Neural-network predictions for known or invented materials (not simulated directly).

Hf9Al4In3Ir2 in P-62m
functional: ML-r2SCAN
minimum unscreened plasma frequency: 1.6 eV

In2 Ir4 Mg2 Si1 in I4/mmm, tetragonal
functional: ML-r2SCAN
minimum unscreened plasma frequency: 4.4 eV

C4 Fe1 Zr1 in Cmc2₁, orthorhombic
functional: ML-r2SCAN
minimum unscreened plasma frequency: 0.9 eV

Au4 Ge1 Sr5 in P4/mmm, tetragonal
functional: ML-r2SCAN
minimum unscreened plasma frequency: 3.2 eV

ScMg5Pt2 in Immm
functional: ML-r2SCAN
minimum unscreened plasma frequency: 4.5 eV

SrTeAgSb2 in P4/nmm
functional: ML-r2SCAN
minimum unscreened plasma frequency: 0.9 eV

In1 O6 Rh1 Ti1 in P-31c, trigonal
functional: ML-r2SCAN+U
minimum unscreened plasma frequency: 0.8 eV

Y5ZnPb2 in I4/mcm
functional: ML-r2SCAN
minimum unscreened plasma frequency: 1.5 eV